Estimated by a model fitted to DFT

{"formula": "Ti2GaC(0001) on a hafnium pentatelluride (021) substrate", "xc": "surrogate r2SCAN+rVV10", "W_sep [J m-2]": 2.66}